Within ML-HSE, Y7Co6Sn23 [P-3m1] is found to have an estimated VBM–CBM gap of 0.00 eV.